These calculated values have been blurred a little, so none is exact

ZrSiO4 (I41/amd), F on the O sublattice in the first coordination shell of substitutional P on the Si site by approximate HSE06 => binding energy evaluated at mid-gap -0.84 eV
sinoite (Si2N2O), empty O lattice site as a nearest neighbour of N on the O sublattice by approximate HSE06 => transition level above valence band (+1/0) 1.89 eV